Output of a DFT surrogate (not calculations):

Calculations on the Tm-Zn compound TmZn₅ (space group P6₃/mmc) with ML-r2SCAN yield a real part of the dielectric function at 633 nm of -0.4.

Calculations on AlSnB₆Pt₄ (space group Imma) with ML-r2SCAN yield a real part of the dielectric function at 633 nm of 4.3.

Calculations on WRuB (tungsten ruthenium boride) (space group Pnma) with ML-r2SCAN yield a real part of the dielectric function at 633 nm of 10.6.

Calculations on ZrGaSn2 (space group P4/nmm) with ML-r2SCAN yield a real part of the dielectric function at 633 nm of 3.4.